Surrogate-model predictions

the Cu(111)/ZrB2(10-11) interface was studied in ML-r2SCAN+rVV10, where its work of separation W_sep equals 3.3 J/m².
Fm-3m TiC(100) on P63/mmc Ta2GaC(0001) was studied in ML-r2SCAN+rVV10, where its work of separation W_sep equals 4.3 J/m².
Within ML-r2SCAN+rVV10, the LuIr2(110)/InNbO4(010) interface (remark: this method failed a lab check: work of separation) is found to have a work of separation W_sep of 2.1 J/m².
the V(100)/CaO2H2(0001) interface was studied in ML-r2SCAN+rVV10 (remark: this method failed a lab check: work of separation), where its work of separation W_sep equals 2.9 J/m².
P6/mmm HfB2(0001) on P4/mbm V3B2(110) was studied in ML-r2SCAN+rVV10, where its work of separation W_sep equals 7.2 J/m².
Within ML-r2SCAN+rVV10, Fd-3m YRh2(100) on P6/mmm LaCu2(10-11) is found to have a work of separation W_sep of 2.9 J/m².
Within ML-r2SCAN+rVV10, the Ni2Si(101)/SnSb2Te4(0001) interface (remark: this method failed a lab check: work of separation) is found to have a work of separation W_sep of 1.3 J/m².
Within ML-r2SCAN+rVV10, the LiCl(100)/BaF2(111) interface is found to have a work of separation W_sep of 0.5 J/m².
the Ta2GaC(0001)/BaSiO3(001) interface was studied in ML-r2SCAN+rVV10 (remark: this method failed a lab check: work of separation), where its work of separation W_sep equals 1 J/m².
Within ML-r2SCAN+rVV10, the TiAl3(001)/LaMg2(100) interface is found to have a work of separation W_sep of 2.3 J/m².
Within ML-r2SCAN+rVV10, the Nb5Ge3(101)/BaAg2(011) interface is found to have a work of separation W_sep of 1.7 J/m².
the δ-NbN(100)/SiTe2(01-11) interface was studied in ML-r2SCAN+rVV10, where its work of separation W_sep equals 1.5 J/m².